Estimated by a model fitted to DFT

Calculations on a nearest-neighbor pair of a missing hafnium atom and substitutional barium on the hafnium sublattice in monoclinic HfO2 with ML-predicted HSE06 (remark: shallow levels aren't counted) yield a transition level above valence band (0/-2) of 1.79 eV. Calculations on Sr on the C site paired with Te replacing a C atom in 3C-SiC with ML-HSE06 (remark: shallow levels aren't counted) yield a transition level above valence band (+3/+2) of 0.37 eV. Calculations on a C atom occupying a Zr site paired with a Sc atom occupying a Zr site in monoclinic ZrO2 (P21/c) with ML-HSE06 (remark: shallow levels aren't counted) yield a -3/-5 level relative to the VBM of 4.97 eV. Calculations on a vacancy of O next to interstitial Li in α-Al2O3 with surrogate HSE06 (remark: shallow levels aren't counted) yield a ε(+3/+1) − E_V of 3.01 eV. With estimated HSE06, we obtain for a sodium interstitial beside a hafnium atom occupying a silicon site in β-Si3N4 (remark: shallow levels aren't counted) a +1/0 thermodynamic level (from VBM) of 3.96 eV. With ML-estimated HSE06, we obtain for P at a site normally held by F and one Cu atom in an interstitial position on neighbouring sites in CaF2 (Fm-3m) (remark: shallow levels aren't counted) a transition level for +2/+1 relative to the VBM of 3.35 eV. Calculations on Sc at a site normally held by In with a single Fe atom replacing In as its nearest neighbour in bixbyite In2O3 with ML-estimated HSE06 (remark: shallow levels aren't counted) yield a transition level above valence band (0/-1) of 2.5 eV. Calculations on a complex of a vacancy on the Ga sublattice and the Li_i defect at nearest-neighbour separation in wurtzite GaN (P63mc) with surrogate HSE06 (remark: shallow levels aren't counted) yield a 0/-1 level relative to the VBM of 1.05 eV. Calculations on substitutional indium on the strontium sublattice next to manganese in place of one titanium atom in tetragonal SrTiO3 with surrogate HSE06 (remark: shallow levels aren't counted) yield a transition level above valence band (+1/0) of 1.56 eV. Calculations on a complex of a carbon dopant on an oxygen site and an interstitial vanadium atom in alpha-BeO with ML-estimated HSE06 (remark: shallow levels aren't counted) yield a (5+/3+) transition level above the valence band of 0.74 eV. With estimated HSE06, we obtain for I at a site normally held by O adjacent to Ag substituting for Ga in beta-Ga2O3 (C2/m) (remark: shallow levels aren't counted) a transition level above valence band (0/-1) of 1.86 eV. With ML-estimated HSE06, we obtain for S substituting for O immediately neighbouring Cd at a site normally held by Si in alpha-quartz SiO2 (remark: shallow levels aren't counted) a (+1/0) level measured from the valence band maximum of 2.38 eV. Calculations on Lu replacing a B atom next to interstitial C in cubic BN with estimated HSE06 (remark: shallow levels aren't counted) yield a -1/-2 thermodynamic level (from VBM) of 4.55 eV. Calculations on the first-neighbour pair formed by one Fe atom in an interstitial position and substitutional Sr on the Hf site in Hf0.5Zr0.5O2 in hafnia's polar orthorhombic form, with Hf and Zr in alternate (001) planes with estimated HSE06 (remark: shallow levels aren't counted) yield a transition level for 0/-1 relative to the VBM of 2.92 eV. With ML-HSE06, we obtain for a nearest-neighbor pair of a K atom at an interstitial site and Co substituting for C in C (Fd-3m) (remark: shallow levels aren't counted) a location of ε(+2/+1) above the valence band edge of 0.32 eV. With surrogate HSE06, we obtain for the Mn_Ga substitutional defect paired with Si on the Ga sublattice at nearest-neighbour distance in InGaZnO4 (P2/m) (an ordered alloy) (remark: shallow levels aren't counted) a +3/+2 level, VBM-referenced of 0.05 eV. Calculations on a Mn atom at an interstitial site next to a Mn_i interstitial in Si-I with estimated HSE06 (remark: shallow levels aren't counted) yield a transition level above valence band (+2/+1) of 0.69 eV. Calculations on an extra, interstitial Mn atom beside an Al_Zn substitution in zinc-blende ZnSe with ML-HSE06 (remark: shallow levels aren't counted) yield a +3/+2 ionization level above the VBM of 0.19 eV. Calculations on the nearest-neighbour configuration of the Zn-on-Ge substitution and the Zn-on-Ge substitution in quartz-type GeO2 with ML-HSE06 (remark: shallow levels aren't counted) yield a transition level above valence band (-2/-3) of 3.78 eV.